At the ML-DFT-r2SCAN level, the In impurity in Al at T = 450 K shows a grain-boundary segregation free energy ΔG_seg of -0.52 eV.

According to ML-DFT-r2SCAN, the O impurity in Au at T = 750 K has a grain-boundary segregation free energy ΔG_seg of -0.35 eV.